All results below come from a machine-learned surrogate that estimates what the named method would give; none is a calculation or measurement. Some random noise has been added.

Note on a complex of a silicon vacancy and sodium at an interstitial site (V_Si–Na_i) in quartz (SiO2) (P3221, #154): binding energy (positive if they attract) (between neutral defects) with ML-predicted HSE06 is about 5.5 eV.
The ML-predicted r²SCAN data give the energy of segregation (dopant at the optimal interface site minus dopant in the semiconductor) for Al on the Si sublattice located at the SiGe(100)/Tm boundary (remark: an idealized interface) as about -1.22 eV.
In this work, the binding energy (positive if they attract) (between neutral defects) for a defect pair of a Ca substitutional on Mg and an interstitial Li atom in MgO at the ML-predicted HSE06 level is 0.54 eV.
Entry for Hf on Ge's site next to Sr on Ge's site in diamond-cubic Ge (Fd-3m): ML-predicted HSE06 pairing energy (neutral pair from neutral constituents, positive = bound) = about 2.34 eV.
Next is As at a site normally held by Ge at the Ge(100) face beneath a layer of Y$_{5}$Si$_{3}$ (remark: an idealized interface), where ML-predicted r²SCAN puts the bulk-to-interface transfer energy (dopant energy at the best interface site minus that in the semiconductor) at about -1.69 eV.
Using ML-predicted r²SCAN, we find that the relaxed work of separation for the Rh(111)-on-Ti-terminated Ti$_{3}$SiC$_{2}$(0001) interface carrying 1.8 atoms of Zr per square nanometre (remark: not checked against measurements) is about 4.5 J/m².
The relaxed separation work obtained with ML-predicted r2SCAN+rVV10 for the Pt(001)/RuO$_{2}$(101) stack with 8.2 atoms/nm² of F between the layers (remark: this method has passed no lab check, and failed one on pairs that react) is 1.76 J/m².
